Output of a DFT surrogate for real and hypothetical materials (not first-principles results).

## MgCoGe3 [Pnma]
ML-DFT-r2SCAN results
interband ε2 (1.25 eV): 28.3

## Ag-Zn-Bi compound Ag₃Zn₄Bi₂ [P3m1, No. 156]
ML-DFT-r2SCAN results
interband ε2 (1.25 eV): 47.6

## Mg₃Rh₄Ge (magnesium rhodium germanide) [P4/mmm, No. 123]
ML-DFT-r2SCAN results
interband ε2 (1.25 eV): 17.3

## Ni-Bi compound Ni₅Bi₃ [Cmmm, No. 65]
ML-DFT-r2SCAN results
interband ε2 (1.25 eV): 32.2